Machine-learning estimates for real and hypothetical materials.

When ScAgSb in P63/mmc is calculated with ML-r²SCAN, the D_calc is 6.9 g/cc.